Properties predicted by machine learning for materials that may not exist:

## K<sub>3</sub>Sb<sub>2</sub>Br<sub>9</sub>(10-13) surface (P-3m1, No. 164)
ML-r2SCAN meta-GGA results
surface energy: 0.1 J/m2

## amorphous 68SiO<sub>2</sub>–25MgO–7TiO<sub>2</sub> (mol%)
ML-r2SCAN meta-GGA results
remark: a learned potential made the glass
formation energy: -2.9 eV/atom

## ordered Hf<sub>1.5</sub>Ti<sub>0.5</sub>N (Amm2, No. 38)
ML-PBEsol + SOC results
resistivity at 300 K: 30 μΩ cm

## amorphous Hf75Y15Zr10 oxynitride with 47% N
ML-r2SCAN meta-GGA results
remark: a learned potential made the glass
static dielectric constant: 24

## Pb<sub>2</sub>TiO<sub>4</sub> (Im-3m, No. 229)
ML-r2SCAN+rVV10, quasi-harmonic to first order results
mean linear thermal expansion at 300 K by r2SCAN: 10 10⁻⁶/K

## MnFe<sub>9</sub>Pt<sub>8</sub> (P-6m2, No. 187)
ML-r2SCAN meta-GGA results
plasma frequency: 4.8 eV

## Y(0001) on top of ZrO<sub>2</sub>(110) (polar orthorhombic hafnia type)
ML-r2SCAN+rVV10 results
remark: this method failed a lab check
work of separation: 2.3 J/m²

## AgTe (R-3m, No. 166)
ML-r2SCAN+D4 results
formation energy: 0.0 eV/atom